A fitted model's guesses for materials that may not exist:

| formula | symmetry | method | ε_∞ (r2SCAN) |
|---|---|---|---|
| Rb(As4O6)(BBr4) | C2/c | ML-r2SCAN meta-GGA | 3.28 |